Provenance: each value below was estimated by a machine-learned model emulating the named method, and none was calculated or measured. Some random noise has been added.

Within the estimated DFT-HSE06 approximation, the complex binding energy (positive means attraction) for neutral defects for interstitial Au next to interstitial C in rutile GeO2 (P42/mnm) takes the value 1.2 eV.
Within estimated DFT-HSE06, the binding energy of the complex (positive means attraction) for neutral defects for a defect pair of substitutional H and interstitial Cl in germanium (Ge) comes to 2.51 eV.
The value we adopt for the estimated r2SCAN+rVV10 relaxed work of adhesion of ZrC(001) covered first with phosphorus at a coverage of 0.42 ML and then with Cu(111) (remark: this method has passed no lab check, and failed one on pairs that react) is 1.7 J m⁻².
With exchange and correlation described by estimated DFT-HSE06, the binding energy of the complex for neutral defects (isolated defects minus complex) for the Cr–Bi complex (Cr$_\text{Zn}$–Bi$_\text{Zn}$) in ZnTe is 0.83 eV.
In estimated DFT-r2SCAN, the bulk-to-interface segregation energy associated with interstitial platinum at an interface site in the Gd5Si3/Si(111) stack (remark: an idealized interface) is -3.34 eV.
The bulk-to-interface transfer energy (dopant energy at the best interface site minus that in the semiconductor) obtained with estimated DFT-r2SCAN for phosphorus at a site normally held by Si at the interface that Si(110) forms with YGe (remark: an idealized interface) is about -1.4 eV.
Estimated DFT-r2SCAN | an interface between IrSi and SiGe(110) containing the boron interstitial (remark: an idealized interface) | bulk-to-interface transfer energy (dopant energy at the best interface site minus that in the semiconductor) | about -2.13 eV
Estimated DFT-HSE06 predicts the pairing energy (neutral defects, positive means attraction) for the tungsten-cobalt pair (W(Ge)–Co(Ge)) in zinc-blende Si0.5Ge0.5 (F-43m, chemically ordered alloy) to be 0.4 eV.
We consider a Cr interstitial defect paired with vanadium incorporated on the Ce sublattice in ceria (CeO₂) (Fm-3m), for which the estimated DFT-HSE06 binding energy Eb (neutral defects, positive means attraction) is 3.4 eV.
The estimated DFT-r2SCAN result for the best-site segregation energy of a single selenium atom replacing Si at the junction of Y2In and Si(001) (remark: an idealized interface) is about -2.91 eV.
Result for RuAl(110)/CaF2(110) with 8.4 aluminum atoms per square nanometre between film and substrate (remark: this method failed a lab check: a work of adhesion's change between two substrates), estimated r2SCAN+rVV10 level, interfacial work of separation: 0.7 J m⁻².
